According to ML-r2SCAN with HSE06 band edges, Bi on ZnS(110) (remark: this method failed a lab check) has an electron barrier of 1.50 eV. According to ML-r²SCAN, KRhZnH₆ in P312 has a hole mass of 1.10 m_e. At the ML-r²SCAN level, VCo₆Ga in P4/mmm shows a predicted band gap of 0.00 eV. At the ML-r2SCAN+rVV10 level, the B-terminated ScB₂(0001)/Ga(010) interface (remark: this method failed a lab check) shows a work of separation of 3.15 J/m². According to ML-r2SCAN+rVV10 with HSE06 band edges, the Hf-terminated SrHfO₃(010)/CuZn(110) interface has an electron barrier of 2.62 eV. According to ML-r²SCAN, the (110) surface of Ti8NbGeN3 in Pm-3n has an adsorption energy of H by r2SCAN of -1.21 eV. According to ML-r2SCAN with HSE06's shift, amorphous germanium-antimony-tellurium-sulfur (32 at.% Ge, 28 at.% Sb, 8 at.% Te and 32 at.% S) (remark: a learned potential made the glass; this method failed a lab check) has a predicted Tauc gap of 0.52 eV. According to ML-r²SCAN, GaFe10Co3Ni8 in Pnma has a plasma frequency of 5.21 eV. At the ML-r2SCAN and r2SCAN+rVV10 level, SrAlBi3Se9 in Pmma shows an electronic permittivity of 11.0. According to ML-r2SCAN+rVV10, amorphous Zr₂₄.₇Si₇.₃Hf₁.₃O₆₆.₇ (remark: a learned potential made the glass) has a density of 4.97 g/cm³. According to ML-r2SCAN with HSE06's shift, amorphous Si₂₀.₅Bi₁₅.₄O₆₄.₁ (remark: a learned potential made the glass; this method failed a lab check) has a predicted Tauc gap of 4.23 eV. According to ML-HSE06, the (013) face of Sc₂MoO₆ in P2/c (from the bulk band edges) has an ionization potential of 8.34 eV. According to ML-r2SCAN+rVV10, amorphous Si₀.₄₄₁C₀.₄₇₃N₀.₀₈₆:H (7 at.% H, 2.615 g/cm3) (remark: a learned potential made the glass) has a formation energy of 0.05 eV/atom. According to an ML model of a learned potential, amorphous Si₂₅.₉Sc₁₀.₁O₅₈.₃N₅.₈ has a density of 2.65 g/cm³. According to ML-HSE06, NbON in P2₁/m has a predicted band gap of 2.54 eV. According to ML-PBEsol, La3Y3Mg8Zn8 in P1 has a bulk modulus of 51.0 GPa.